Approximate values: calculated results with some random noise added.

The entry for the Zr-Y pair (Zr_{Al}–Y_{Al}) in wurtzite AlN records the approximate r²SCAN ΔE relative to the closest pair (lowest found, q = +1, d = 4.37 Å) as 0.25 eV.
The ΔE relative to the closest pair (lowest found, q = +2, d = 4.34 Å) that approximate r²SCAN assigns to F on O's site next to Zr on In's site in bixbyite In2O3 (Ia-3) is about -0.17 eV.
For the La-F pair (La_{Zr}–F_{O}) in zircon-type ZrSiO4, the ΔE relative to the closest pair (lowest found, q = 0, d = 4.25 Å) expected from approximate r²SCAN is about 0.5 eV.
The predicted ΔE relative to the closest pair (lowest found, q = -3, d = 5.39 Å) for the vacancy-Ag pair (Va_{Zn}–Ag_{Zn}) in zinc-blende ZnS (remark: Ag_Zn–v_Zn can rearrange into a lower defect), using approximate r²SCAN, is about -0.47 eV.
For the N-Ga pair (N_{Si}–Ga_{Si}) in diamond cubic Si, approximate r²SCAN gives the ΔE relative to the closest pair (lowest found, q = 0, d = 3.85 Å) as 0.93 eV.
The approximate r²SCAN functional places the ΔE relative to the closest pair (lowest found, q = -2, d = 4.47 Å) for Be on Ga's site next to Mg on Ga's site in beta-Ga2O3 (C2/m) at -0.11 eV.
The ΔE relative to the closest pair (lowest found, q = -1, d = 3.89 Å) for the C-B pair (C_{Si}–B_{Si}) in β-Si3N4, according to approximate r²SCAN, is -0.1 eV.
Q: What is the approximate r²SCAN ΔE relative to the closest pair (lowest found, q = 0, d = 3.85 Å) for the Zn-Ge pair (Zn_{Al}–Ge_{Al}) in α-Al2O3? A: about 0.42 eV.
Approximate r²SCAN ΔE relative to the closest pair (lowest found, q = -2, d = 3.56 Å) for Al on C's site next to Al on C's site in C (Fd-3m): -3.4 eV.
The approximate r²SCAN result for the ΔE relative to the closest pair (lowest found, q = -4, d = 4.4 Å) of the Sr-C pair (Sr_{Zr}–C_{O}) in baddeleyite (ZrO2) is about -0.9 eV.
With exchange and correlation described by approximate r²SCAN, the ΔE relative to the closest pair (lowest found, q = +1, d = 3.85 Å) for the Y-Si pair (Y_{Al}–Si_{Al}) in sapphire (Al2O3) is 0.0 eV.
Method: approximate r²SCAN; property: ΔE relative to the closest pair (lowest found, q = +1, d = 3.61 Å); structure: the O-B pair (O_{C}–B_{Si}) in 4H-SiC; value: about 1.86 eV.
For the vacancy-Al pair (Va_{O}–Al_{Ti}) in rutile TiO2 (remark: sensitive to the host's soft mode), we find the approximate r²SCAN ΔE relative to the closest pair (lowest found, q = +1, d = 3.56 Å) to be about 0.11 eV.
Within approximate r²SCAN, the ΔE relative to the closest pair (lowest found, q = -1, d = 5.23 Å) for an yttrium–oxygen divacancy (Va_{Y}–Va_{O}) in cubic Y2O3 (Ia-3, #206) comes to 0.9 eV.
[approximate r²SCAN] The ΔE relative to the closest pair (lowest found, q = -1, d = 4.47 Å) for the Ta-C pair (Ta_{Hf}–C_{O}) in orthorhombic HfO2 (Pca21, #29) is about 0.77 eV.
We report the approximate r²SCAN ΔE relative to the closest pair (lowest found, q = +2, d = 4.01 Å) for the Sb-As pair (Sb_{Ge}–As_{Ge}) in diamond-cubic Ge as -0.42 eV.
